Compound & Symmetry & Functional & Result \\
\hline
Am(SbO3)(OH)2 & P21, No. 4 & ML-r²SCAN+rVV10 shifted to the HSE06 gap & direct absorption onset at α = 1 μm⁻¹ 2.9 eV \\
Zr3SiO8 & I-42m, No. 121 & ML-PBE0 & estimated electronic band gap Eg with SOC included 6.3 eV \\
CsTl2CaCl5 & Immm, No. 71 & ML-r²SCAN+rVV10 shifted to the HSE06 gap & estimated onset–gap separation (E_onset − E_gap) 0.13 eV \\
Y2Zr3Sc5Nb10 & C2, No. 5 & ML-r2SCAN meta-GGA & g(EF) 1.3 per eV per atom \\